{"compound": "LaCa4In6", "space_group": "I-42m", "method": "ML-r²SCAN", "Im ε_inter at ħω = 0.75 eV": 48}
{"compound": "CaMg6In4", "space_group": "P-6m2, No. 187", "method": "ML-r²SCAN", "Im ε_inter at ħω = 0.75 eV": 52}